Neural-network predictions for real and hypothetical materials (not simulated directly)

Compound  Functional  Remark  Ec − EF at the interface [eV]
ErGa3/AlGaAs2(001)  ML-r²SCAN with HSE06 band edges  this method failed a lab check; 4f levels left out  0.67
palladium/AlGaN2(0001)  ML-r²SCAN with HSE06 band edges  this method failed a lab check  2.26